# A fitted model's guesses for materials that may not exist (not calculations)

When Sc₂MnGa₈ (P4/mmm, tetragonal) is calculated with ML-r2SCAN, the ΔH_f is -0.41 eV per atom.
When NaHf₂S₄ (P2/c, monoclinic) is calculated with ML-r2SCAN, the B_0 is 44.8 GPa.
We ran ML-r2SCAN+rVV10 on a-Sc-Si-O-N (cation ratio Sc:Si = 57:43, N/(N+O) = 0.34) (remark: a learned potential made the glass) and found that its density is 3.34 g/cm^3.
When ScFe₇Ge₂ (I4/mmm, tetragonal) is calculated with ML-r2SCAN, the G is 47.2 GPa.
We ran ML-r2SCAN+rVV10 on NaAg₃HfTe₄ (P4̄3m, cubic) and found that its valence-band hole effective mass is 0.70 mₑ.
When a (121)-oriented Ni₃RuSb₃ surface (Imma, orthorhombic) is calculated with ML-r2SCAN, the E_vac − E_F is 4.68 eV.
When c-BN(001) with a CuGa₂ overlayer is calculated with ML-r2SCAN, the interface energy per unit area is 4.31 J/m².
We ran ML-HSE06 on Ca3SrIn2Ta2O12 (P21/m) and found that its estimated E_gap is 5.63 eV.